ML estimates for real and hypothetical materials.

Task: estimate the ML-r²SCAN result for hexagonal K₂Ca₄Al₃Sn₉Po₄Se₈ (P6̄2m, no. 189).
Answer: resistivity times mean free path along worst axis 529 ×10⁻¹⁶ Ω m²

Task: estimate the ML-r2SCAN+rVV10 result for monoclinic Ta₃B₃Rh₂Se₆O (Pm, no. 6).
Answer: resistivity times mean free path along worst axis 284 ×10⁻¹⁶ Ω m²

Q: What does ML-r²SCAN give for Sc12Zn3Cu2Pd3 (P21/m)?
A: The resistivity times mean free path along worst axis is 48.8 ×10⁻¹⁶ Ω m².

Q: What does ML-r²SCAN give for orthorhombic Ba₄PtZn₃ (Pmm2, no. 25)?
A: The resistivity times mean free path along worst axis is 47.2 ×10⁻¹⁶ Ω m².

Task: estimate the ML-r²SCAN result for tetragonal CaPt₅P (P4/mmm, no. 123).
Answer: resistivity times mean free path along worst axis 20.3 ×10⁻¹⁶ Ω m²

Q: What does ML-r²SCAN give for tetragonal Ti₂Au₂In (P4/mbm, no. 127)?
A: The resistivity times mean free path along worst axis is 45.5 ×10⁻¹⁶ Ω m².

Q: What does ML-r²SCAN give for orthorhombic Sr₃ReH₄ (Pmn2₁, no. 31)?
A: The resistivity times mean free path along worst axis is 144 ×10⁻¹⁶ Ω m².

Q: What does ML-r²SCAN give for Ca2Ir2Pd (Immm)?
A: The resistivity times mean free path along worst axis is 127 ×10⁻¹⁶ Ω m².

Q: What does ML-r²SCAN give for orthorhombic TaAlIn₆Pt₈ (Cmmm, no. 65)?
A: The resistivity times mean free path along worst axis is 33.6 ×10⁻¹⁶ Ω m².

Q: What does ML-r²SCAN give for Mg2NiAl3 (P63/mmc)?
A: The resistivity times mean free path along worst axis is 17.4 ×10⁻¹⁶ Ω m².

Task: estimate the ML-r²SCAN result for Sr3Zn2Ni6Pd3 (R3).
Answer: resistivity times mean free path along worst axis 36.6 ×10⁻¹⁶ Ω m²

Q: What does ML-r2SCAN+rVV10 give for trigonal MnTeSe (P3m1, no. 156)?
A: The resistivity times mean free path along worst axis is 33.4 ×10⁻¹⁶ Ω m².

Task: estimate the ML-r²SCAN result for orthorhombic Ba₂Pd₂Ti (Immm, no. 71).
Answer: resistivity times mean free path along worst axis 56 ×10⁻¹⁶ Ω m²

Q: What does ML-r²SCAN give for orthorhombic ErNiC₂ (Amm2, no. 38)?
A: The resistivity times mean free path along worst axis is 65 ×10⁻¹⁶ Ω m².

Q: What does ML-r²SCAN give for tetragonal Sr₄Mg₁₆Cu₃Ir (I4/mmm, no. 139)?
A: The resistivity times mean free path along worst axis is 24.9 ×10⁻¹⁶ Ω m².

Q: What does ML-r²SCAN give for monoclinic BaPt₂B (Cm, no. 8)?
A: The resistivity times mean free path along worst axis is 54 ×10⁻¹⁶ Ω m².